Estimates, from a fitted model

Columns: ML-estimated Young's modulus [GPa]; ML-estimated Debye characteristic temperature [K]
Dy2Al0.04Ga0.96Ge2 = 109 275
Ti0.86V0.14C = 466 910
Sb0.027N0.513Ta0.22V0.24C = 317 604
MgYSb = 96 303
Sm2Pb2O7 = 182 376
Ta0.08TiV0.92 = 83 266
Ba1.5Sr0.5HoNbCe0.018O6.036 [Fm-3m] = 198 430
Li3Sn = 49.3 340